Machine-learning estimates, not calculations

bulk 2H-WSe2, Be_W substitutional defect and Be at a site normally held by W on neighbouring sites by ML-HSE06 (remark: shallow levels aren't counted) => transition level above valence band (-2/-3) 1.12 eV
diamond, S on C's site next to interstitial Cl by estimated HSE06 (remark: shallow levels aren't counted) => transition level above valence band (+3/+2) 0.18 eV
zinc-blende GaAs, complex of B at a Ga site and a Ni atom at an interstitial site by ML-estimated HSE06 (remark: shallow levels aren't counted) => thermodynamic +1/0 level above the valence band 0.2 eV
β-Ga2O3, P on Ga's site next to interstitial H by ML-HSE06 (remark: shallow levels aren't counted) => ε(+3/+1) above the valence band maximum 3.04 eV
hafnon, HfSiO4, first-neighbour pair formed by Mg on the Si sublattice and the B_Hf substitutional defect by estimated HSE06 (remark: shallow levels aren't counted) => E(+2/+1) − E_VBM 0.31 eV
rutile SnO2 (space group P42/mnm), Mg substituting for Sn adjacent to a single S atom replacing O by ML-estimated HSE06 (remark: shallow levels aren't counted) => thermodynamic charge transition level (+2/0) from the valence band 1.79 eV
α-SnO (space group P4/nmm), copper atom occupying a tin site next to niobium in place of one tin atom by ML-estimated HSE06 (remark: shallow levels aren't counted) => +1/0 thermodynamic level (from VBM) 0.05 eV
bixbyite In2O3, nearest-neighbour configuration of substitutional Cu on the In site and a single Ca atom replacing In by ML-estimated HSE06 (remark: shallow levels aren't counted) => energy of the 0/-1 transition above the valence band top 1.08 eV